ML-HSE06 gives triclinic K3SrBiZrTe3 (P-1) a predicted smallest direct gap of 1.80 eV. ML-HSE06 predicts that orthorhombic GdCr(BTe3)2 (Ibam) has a predicted smallest direct gap of 0.78 eV. ML-optB86b-vdW predicts that monoclinic Pb3(AlO3)2 (C2/m) has a predicted smallest direct gap of 2.29 eV. ML-r2SCAN+rVV10 gives C19H14NP (I-4) a predicted smallest direct gap of 3.79 eV. ML-HSE06 gives rhombohedral Bi2CrRhO6 (bismuth chromium rhodium oxide) (R3) a predicted smallest direct gap of 2.49 eV. ML-HSE06 predicts that cubic Rb-Au compound RbAu (Pm-3m) has a predicted smallest direct gap of 1.51 eV. ML-r2SCAN+rVV10 predicts that monoclinic Na2In2Te3Se (C2) has a predicted smallest direct gap of 1.82 eV. ML-r2SCAN+rVV10 predicts that monoclinic Cd3AsI3 (Pm) has a predicted smallest direct gap of 1.46 eV. ML-r2SCAN+rVV10 gives rhombohedral Ba3MnUS6 (barium manganese uranium sulfide) (R-3c) a predicted smallest direct gap of 0.78 eV. ML-r2SCAN+rVV10 predicts that tetragonal Th3O4Te2 (I4/mmm) has a predicted smallest direct gap of 1.37 eV. ML-r2SCAN predicts that monoclinic SrSnSe2 (strontium tin selenide) (Pm) has a predicted smallest direct gap of 0.68 eV. ML-r2SCAN gives SrEr2S4 (Pnma) (remark: 4f levels left out) a predicted smallest direct gap of 2.18 eV. ML-r2SCANh predicts that Li2Pa2Ta2O11 (C2) has a predicted smallest direct gap of 4.50 eV. ML-r2SCAN gives orthorhombic LaTmThUSe6 (Pnma) (remark: 4f levels left out) a predicted smallest direct gap of 0.27 eV. ML-r2SCAN+rVV10 predicts that MgTeS3 (P63) has a predicted smallest direct gap of 1.91 eV. ML-r2SCAN gives Sr2CaB2N4 (R-3m) a predicted smallest direct gap of 2.77 eV. ML-r2SCAN gives trigonal Ni3ZrO5 (nickel zirconium oxide) (P3) a predicted smallest direct gap of 2.25 eV. ML-r2SCAN gives tetragonal Th2N2Te (I4/mmm) a predicted smallest direct gap of 2.11 eV. ML-r2SCAN+rVV10 gives trigonal ordered GeS0.2Se0.8 (P-3) a predicted smallest direct gap of 0.93 eV. ML-r2SCAN+U gives triclinic SnVF6 (tin vanadium fluoride) (P-1) a predicted smallest direct gap of 0.82 eV. ML-r2SCAN+D4 predicts that orthorhombic CrHg4PSe3 (Cmcm) has a predicted smallest direct gap of 0.50 eV. ML-HSE06 gives tetragonal Rb15Co6Cu2Se12Br5 (I4mm) a predicted smallest direct gap of 2.19 eV. ML-HSE06 gives rhombohedral K2AgYCl6 (potassium silver yttrium chloride) (R3) a predicted smallest direct gap of 5.29 eV. ML-HSE06 gives rhombohedral ZnAlGeN3 (R-3m) a predicted smallest direct gap of 2.84 eV. ML-HSE06 predicts that tetragonal As2ZnSiO4 (I-42d) has a predicted smallest direct gap of 2.84 eV. ML-r2SCAN predicts that triclinic La7AuS4O8 (P-1) has a predicted smallest direct gap of 1.61 eV. ML-HSE06 predicts that Zn2Si2Mo2Se4S5 (Pc) has a predicted smallest direct gap of 2.19 eV. ML-HSE06 predicts that orthorhombic Ag2SiO3 (Cmc21) has a predicted smallest direct gap of 2.33 eV. ML-r2SCAN+rVV10 predicts that triclinic S18H10Br2N4O4 (P-1) has a predicted smallest direct gap of 2.60 eV. ML-r2SCAN predicts that tetragonal LaAgOSe (P4/nmm) has a predicted smallest direct gap of 1.62 eV. ML-HSE06 predicts that triclinic C17H15N5Te2 (P1) has a predicted smallest direct gap of 1.85 eV. ML-r2SCAN+rVV10 predicts that trigonal NaY6Al3Te14 (sodium yttrium aluminum telluride) (P3) has a predicted smallest direct gap of 1.53 eV.